InAlS2 (I-4m2)
functional: ML-r²SCAN
mean κ_lat at room temperature with no phonon–isotope scattering (r2SCAN phonon BTE): 3.16 W/m·K

Mg4V6Mo6In2C9 (C2/m), (001) face
functional: an ML model of the study of adsorption in HSE06+D4 (starting from r2SCAN's structures)
C adsorption energy (HSE06+D4): 4.16 eV

strontium hydride (Pnma), Y on the Sr site
functional: ML-r2SCAN with HSE06 band edges
remark: further charges may be stable
E(1+/0) - E_VBM: 3.83 eV

Mg2MnVAs4O14 (Pm), neutral vacancy on the O sublattice, O-rich conditions
functional: ML-r²SCAN
defect formation energy: 1.63 eV

amorphous Zr85Al9Si6 oxide
functional: ML-r²SCAN
remark: a learned potential made the glass
ε_s: 21.2

Hf4AlC2 (C2/m)
functional: ML-r2SCAN+rVV10
ΔH_f: -0.75 eV atom⁻¹

Mg2HfGa (Fm-3m), (331) face
functional: ML-r²SCAN
vacuum work function: 3.75 eV

TiN(001) on LaAlO3(10−14) (rhombohedral perovskite structure)
functional: ML-r2SCAN+rVV10 with HSE06 band edges
Schottky barrier to the conduction band: 0.77 eV

C7H3NF2 (P-1)
functional: ML-r2SCAN+rVV10
effective hole mass: 5.5 m0

CdIrPd7 (I4/mmm)
functional: ML-r²SCAN
predicted band gap: 0.00 eV

LuSbO4 (Cmmm), (010) face, from the bulk band edges
functional: ML-HSE
ionization potential: 8.73 eV

Sc2Pd6B (R-3m), (10-12) face
functional: ML-RPBE
adsorption energy of atomic oxygen at the GGA-RPBE level: -0.99 eV

VN(100) contact to GaTe monolayer
functional: ML-r2SCAN+rVV10 with HSE06 band edges
remark: this method failed a lab check
Schottky barrier to the conduction band: 0.41 eV

Ba2Pd6MnSi (C2/m)
functional: ML-r²SCAN
plasma energy ħω_p: 2.53 eV

amorphous Hf0.52Lu0.31La0.17O1.76
functional: ML-r2SCAN+rVV10
remark: a learned potential made the glass
density ρ: 8.78 g/cc

CaZrO3/AgNbO3 on BaZrO3(001)
functional: an ML model of a dielectric-dependent hybrid + spin-orbit coupling
remark: this method failed a lab check
conduction band offset (AgNbO3 relative to CaZrO3): -2.54 eV